Estimates from a network trained on simulations (not calculations).

compound	theory	remark	ΔE_form [eV/atom]
amorphous Si52La31Sc17 oxide	ML-r2SCAN meta-GGA	a learned potential made the glass	-3.33
amorphous Si0.37Sr0.35Al0.18Sc0.1O1.51	ML-r2SCAN meta-GGA	a learned potential made the glass	-3.22
amorphous Ge17As15Si9Se59	ML-r²SCAN+D3	a learned potential made the glass	-0.18
amorphous Te0.33As0.24Ge0.23Se0.11Ga0.09	ML-r²SCAN+D3	a learned potential made the glass	-0.03
amorphous Te0.54Ge0.46	ML-r²SCAN+D3	a learned potential made the glass	0.05
amorphous Ge23Se51Te26	ML-r²SCAN+D3	a learned potential made the glass	-0.08
amorphous S61Mg31Ti8 oxynitride with 22% N	ML-r2SCAN meta-GGA	a learned potential made the glass	-2.11
amorphous Te0.79As0.17Sb0.04	ML-r²SCAN+D3	a learned potential made the glass	0.12